Predictions of a model fitted to DFT for known or invented materials (not first-principles results).

amorphous Ge-Sc-O (cation ratio Ge:Sc = 85:15)
functional: ML-r²SCAN+rVV10
remark: a learned potential made the glass
density: 3.86 g/cm³

amorphous Ta68Au25Hf7 oxide
functional: ML-r²SCAN+rVV10
remark: a learned potential made the glass
density: 8.10 g/cm³

amorphous Co47Zn40Al13 oxide
functional: ML-r²SCAN+rVV10
remark: a learned potential made the glass
density: 5.19 g/cm³

amorphous Ni-Y-N (14 at.% Y and 4 at.% N, balance Ni)
functional: ML-r2SCAN meta-GGA
remark: a learned potential made the glass
density: 7.94 g/cm³

Fe-Co-B glass (40 at.% Co and 14 at.% B, balance Fe)
functional: ML-r2SCAN meta-GGA
remark: a learned potential made the glass
density: 7.93 g/cm³

amorphous Si-Sb-Se (6 at.% Sb and 4 at.% Se, balance Si)
functional: ML-r²SCAN+rVV10
remark: a learned potential made the glass
density: 3.60 g/cm³

amorphous Ga54Zn22Sn19Zr5 oxide
functional: ML-r²SCAN+rVV10
remark: a learned potential made the glass
density: 5.66 g/cm³

amorphous zinc magnesium gallium oxide (Zn0.37Mg0.36Ga0.27O1.135)
functional: ML-r²SCAN+rVV10
remark: a learned potential made the glass
density: 4.54 g/cm³

W-B-Si glass (33 at.% B and 5 at.% Si, balance W)
functional: ML-r2SCAN meta-GGA
remark: a learned potential made the glass
density: 15.76 g/cm³

amorphous Ge/Zr-doped SiO2 (14 cation % Ge and 7 cation % Zr)
functional: ML-r²SCAN+rVV10
remark: a learned potential made the glass
density: 2.58 g/cm³

amorphous Nb71Si19P10 oxide
functional: ML-r²SCAN+rVV10
remark: a learned potential made the glass
density: 3.61 g/cm³

amorphous Si57Al26Zr17 oxynitride with 40% N
functional: ML-r²SCAN+rVV10
remark: a learned potential made the glass
density: 3.36 g/cm³

amorphous HfGaON (36 at.% Hf, 4 at.% Ga, 24 at.% O and 36 at.% N)
functional: ML-r²SCAN+rVV10
remark: a learned potential made the glass
density: 9.82 g/cm³

amorphous Lu53Ti47 oxide
functional: ML-r²SCAN+rVV10
remark: a learned potential made the glass
density: 6.90 g/cm³

amorphous hafnium titanium tungsten oxide (Hf0.55Ti0.25W0.2O2.2)
functional: ML-r²SCAN+rVV10
remark: a learned potential made the glass
density: 7.30 g/cm³

amorphous phosphorus tungsten germanium oxide (P0.75W0.13Ge0.12O2.505)
functional: ML-r²SCAN+rVV10
remark: a learned potential made the glass
density: 3.28 g/cm³

amorphous Zr70B18Nb12
functional: ML-r2SCAN meta-GGA
remark: a learned potential made the glass
density: 6.52 g/cm³

Fe-Nb-P glass (10 at.% Nb and 9 at.% P, balance Fe)
functional: ML-r2SCAN meta-GGA
remark: a learned potential made the glass
density: 7.57 g/cm³

amorphous Si79Y10Ni11 oxide
functional: ML-r²SCAN+rVV10
remark: a learned potential made the glass
density: 2.71 g/cm³

amorphous aluminum titanium boron silicon oxide (Al0.43Ti0.24B0.2Si0.13O1.685)
functional: ML-r²SCAN+rVV10
remark: a learned potential made the glass
density: 2.95 g/cm³

amorphous ZrAlON (29.4 at.% Zr, 5.6 at.% Al, 60.4 at.% O and 4.5 at.% N)
functional: ML-r²SCAN+rVV10
remark: a learned potential made the glass
density: 5.23 g/cm³

amorphous AlZnBON (20.3 at.% Al, 13.2 at.% Zn, 10.6 at.% B, 48.6 at.% O and 7.3 at.% N)
functional: ML-r²SCAN+rVV10
remark: a learned potential made the glass
density: 3.48 g/cm³

amorphous Al80Sc12Ni8 oxide
functional: ML-r²SCAN+rVV10
remark: a learned potential made the glass
density: 3.38 g/cm³

amorphous hafnium silicon strontium zirconium oxide (Hf0.47Si0.29Sr0.12Zr0.12O1.88)
functional: ML-r²SCAN+rVV10
remark: a learned potential made the glass
density: 6.22 g/cm³